tetragonal V4CrIn2W (space group I-4m2, No. 119) by ML-GGA-PBEsol -> shear modulus 54 GPa
cubic LiAlRuRh (space group Fm-3m, No. 225) by ML-r²SCAN -> shear modulus 81 GPa